# Estimates from a network trained on simulations (not simulated directly)

* YThScSbS₄ (C2/c): ML-r²SCAN+rVV10 (remark: probably metallic, and in good metals electrons carry most of the heat) lower limit of lattice thermal conductivity 0.644 W/(m·K)
* K₂In₂S₇ (C2/c): ML-r2SCAN F_vib including zero-point energy at 600 K -159 meV/atom
* SrHg2As2 (P-3m1), (10-12) surface: ML-r2SCAN direction-averaged surface stress (tensile positive) 0.34 N/m
* La₅AuGa₂ (I4/mcm): ML-r2SCAN smallest intraband plasma frequency 1.81 eV
* Hf₄PdGa₃ (P4/mmm): ML-r2SCAN imaginary dielectric function ε2 (interband only) at 0.5 eV 66
* MgCuS₂ (Pmc2₁): ML-r2SCAN hole eff. mass (c direction) 2.27 m0
* Y2ZrGa6Pd3 (C2/c): ML-r2SCAN small-sphere absorption in water over the 700–1350 nm range 4.98 μm²/μm³
* ScMgIr₄ (F-43m): ML-r2SCAN volume 16.2 Å3/atom
* Y₂HfPt₃Ga₄ (P-4m2): ML-r2SCAN ħω_p (intraband, unscreened) 4.19 eV
* Pu₂Ti₂Sn₃Au₃ (Imm2): ML-r2SCAN Curie–Weiss θ -2 K
* YIrAl₄ (Pmma): ML-r2SCAN highest plasma frequency ωp in any direction 2.81 eV
* Sm3Zn2Cu2Ge4 (P4/mmm): ML-r2SCAN lowest plasmon excitation energy 14.8 eV